Rough figures, taken from calculations and perturbed at random

Within approximate HSE06, a Zn-on-Ga substitution complexed with a Mg-on-Ga substitution in monoclinic Ga2O3 is found to have an acceptor ionization energy (0/-) of 1.4 eV.
Within approximate r2SCAN, Na_i diffusion in GaN (singly positive) is found to have a migration barrier along [0 0 1] of 3.02 eV.
Within approximate HSE06, La on Hf's site next to Si on Hf's site in monoclinic HfO2 in P21/c is found to have a complex binding energy for (La_Hf–Si_Hf)′ formed from La_Hf′ + Si_Hf^{×} (> 0 is attractive) of 1.62 eV.
Within approximate HSE06, a Ta-on-Zr substitution complexed with a Si-on-Zr substitution in monoclinic ZrO2 in P2_1/c (remark: some electrons of Si_Zr–Ta_Zr(-2) may be the host's own) is found to have a double acceptor level (-/2-) above Ev of 5.4 eV.
H_i diffusion in 4H-SiC (singly positive) was studied in approximate HSE06, where its migration energy for two-dimensional diffusion in the (0 0 1) plane equals 0.53 eV.
Within approximate HSE06, an O-on-N substitution complexed with a Ge-on-Al substitution in AlN is found to have a complex binding energy for (Ge_Al–O_N)′′ formed from Ge_Al′ + O_N′ (> 0 is attractive) of 1.69 eV.
A vacancy on the O sublattice complexed with an Al-on-Zr substitution in HfZrO4 in Pc (an ordered alloy) was studied in approximate HSE06, where its complex binding energy for (Al_Zr–V_O)′ formed from Al_Zr′ + V_O^{×} (> 0 is attractive) equals 0.17 eV.
Within approximate HSE06, a substitutional Te atom complexed with a substitutional C atom in Si is found to have a complex binding energy for neutral pair from neutral constituents (> 0 is attractive) of 0.91 eV.